Approximate values from a learned model for real and hypothetical materials.

Calculations on SrAl12O19 [P6_3mc] with ML-HSE06 hybrid DFT yield an electronic permittivity of 3.0.
Calculations on the (001) surface of SiTaN [P4/nmm] with ML-r2SCAN meta-GGA yield a work function of 3.7 eV.
With ML-r2SCAN meta-GGA, we obtain for largely disordered Sc3Mg/a-ZrO2, with 4.5 O/nm² at the interface (remark: a learned potential made the glass; this method failed a lab check) an effective work function of 3.4 eV.
With ML-r2SCAN+rVV10 with HSE06 band edges, we obtain for trigonal SnSe2(0001) with a L12 Ni3Si(100) overlayer (remark: this method failed a lab check) an electron barrier of 0.2 eV.
With ML-r2SCAN meta-GGA, we obtain for crystalline WAlN2 on amorphous ZrO2 with 4.5 O/nm² between them (remark: a learned potential made the glass; this method failed a lab check) an effective work function of 4.1 eV.
Calculations on triclinic CaGe2O5(010) with a fcc Cu(100) overlayer with ML-r2SCAN+rVV10 with HSE06 band edges (remark: this method failed a lab check) yield an electron barrier of 0.7 eV.
With ML-r2SCAN meta-GGA, we obtain for a NiSb2/InAlAs2(110) stack an interface energy of 0.8 J/m².
Calculations on CuAlTe2 [Pmc2_1] (for T = 300 K) with ML-r2SCAN meta-GGA yield an isotopically pure lattice thermal conductivity of 10 W/(m K).
With ML-HSE06 hybrid DFT, we obtain for Lu5Mg2Si6Pt3 [Pmmn] a predicted band gap of 0.0 eV.
Calculations on BaTmLiS3 [C2/m] with ML-r2SCAN meta-GGA yield a static permittivity of 15.
With ML-HSE06 hybrid DFT, we obtain for Rb2SnSb2 [Ibam] a predicted band gap of 1.1 eV.
Calculations on Ga8As7N [F-43m] with ML-r2SCAN+rVV10 yield a bulk modulus of 80 GPa.
Calculations on the (021) surface of NbZrCuSb4 [Cmcm] with ML-r2SCAN meta-GGA yield a work function of 4.6 eV.
Calculations on In2BeSb4 [P-4m2] with ML-r2SCAN+rVV10 yield a shear modulus of 23 GPa.
With ML-r2SCAN meta-GGA, we obtain for an AuO(1 0 -1) slab [P2_1/c] (from the bulk band edges) an ionization energy of 5.9 eV.
With ML-r2SCAN meta-GGA, we obtain for In3Nb3Al [P63/m] a predicted band gap of 0.0 eV.